Machine-learning estimates, not calculations

[ML-r2SCAN+rVV10] hexagonal WB₂(0001)/hexagonal Mg(10-11) junction: work of separation = 3.08 J m⁻²
[ML-r2SCAN+rVV10] tetragonal YB₄(110)/tetragonal Cu₂HgGeS₄(001) junction (remark: this method failed a lab check: work of separation): work of separation = 1.94 J m⁻²
[ML-r2SCAN+rVV10] orthorhombic Sr₃Sn₂O₇(100)/tetragonal AgIn₅Se₈(001) junction: work of separation = 0.55 J m⁻²
[ML-r2SCAN+rVV10] orthorhombic TaB(010)/cubic MgAu(100) junction: work of separation = 4.1 J m⁻²
[ML-r2SCAN+rVV10] cubic TiW(110) [bcc (110)]/cubic Cu(111) junction: work of separation = 4.01 J m⁻²
[ML-r2SCAN+rVV10] hexagonal Cd(0001)/tetragonal AgAlS₂(101) junction (remark: this method failed a lab check: work of separation): work of separation = 0.72 J m⁻²
[ML-r2SCAN+rVV10] tetragonal Sn(110)/trigonal Ta₂C(0001) junction: work of separation = 3.28 J m⁻²
[ML-r2SCAN+rVV10] tetragonal Hf₃Si₂(100)/cubic CdO(100) junction (remark: this method failed a lab check: work of separation): work of separation = 3.15 J m⁻²
[ML-r2SCAN+rVV10] hexagonal Sc₅Si₃(10-10)/orthorhombic Ba₃P₄(010) junction (remark: this method failed a lab check: work of separation): work of separation = 1.44 J m⁻²
[ML-r2SCAN+rVV10] cubic Au(100)/orthorhombic V₆Si₅(110) junction: work of separation = 2.95 J m⁻²
[ML-r2SCAN+rVV10] tetragonal In(101)/cubic Po(100) junction: work of separation = 0.75 J m⁻²
[ML-r2SCAN+rVV10] tetragonal TiAl(101)/orthorhombic ZrGe₂(001) junction: work of separation = 2.89 J m⁻²